All results below come from a machine-learned surrogate that estimates what the named method would give; none is a calculation or measurement. Some random noise has been added.

Property: overall cluster binding energy (all species neutral, positive when more stable than the fully separated parts); system: the vacancy-dopant cluster Se3BiV in diamond-cubic germanium (Fd-3m, #227); ML-estimated HSE06 value: 8.2 eV.
In the ML-estimated HSE06 description of the Nb_{Ge}–Te_{Ge} center in α-Ge, the binding energy (positive = bound) for neutral pair from neutral constituents is 1.2 eV.
For reference, the ML-estimated HSE06 binding energy (positive if they attract) (between neutral defects) for the complex formed by chlorine at an interstitial site and substitutional oxygen in Si is about 3.2 eV.
In this work, the interstitial binding energy (relative to the existing neutral cluster and a distant neutral interstitial, positive if bound) for the complex formed when an interstitial Li atom joins a vacancy decorated with four S on adjacent substitutional sites in diamond cubic Si (Fd-3m) at the ML-estimated HSE06 level is 1.0 eV.
We report the ML-estimated HSE06 complex binding energy (> 0 is attractive) for neutral defects for substitutional Bi adjacent to an interstitial Na atom (Bi_Ge–Naᵢ) in Ge as 0.5 eV.
Here the binding energy Eb (positive means attraction) for neutral defects for O_Ge-Na_i in zinc-blende Si0.5Ge0.5 (ordered mixed crystal) is given by ML-estimated HSE06 as about 1.98 eV.
The table lists the ML-estimated HSE06 total binding energy for the dopant-decorated vacancy Si2SbV in germanium (remark: all defects neutral) as about 2.0 eV.
The attachment energy (one extra neutral interstitial joining a neutral cluster, positive if bound) for an extra Cl atom between lattice sites held at the vacancy-dopant cluster In2V in diamond-cubic Ge (Fd-3m), according to ML-estimated HSE06, is 2.6 eV.
The entry for diamond-cubic Ge (Fd-3m) containing S at an interstitial site attached to a dopant-vacancy complex of composition Te2V records the ML-estimated HSE06 interstitial trapping energy (energy before capture minus energy after, neutral charge states throughout) as 2.8 eV.
This section concerns the C_Si–N_Ge complex in zincblende SiGe (#216, an ordered alloy), whose complex binding energy for neutral defects (energy released on pairing) in ML-estimated HSE06 is about 0.7 eV.
